Calculated results with some random noise added

ferroelectric orthorhombic hafnium(IV) oxide, Ta–Al defect pair (Ta<sub>Hf</sub>–Al<sub>Hf</sub>); approximate DFT-HSE06 (remark: some electrons of Al_Hf–Ta_Hf(-5) may be the host's own; Al_Hf–Ta_Hf(-5) may not be converged; some electrons of Al_Hf–Ta_Hf(-6) may be the host's own; Al_Hf–Ta_Hf(-6) may not be converged); transition level below conduction band (-5/-6) -0.01 eV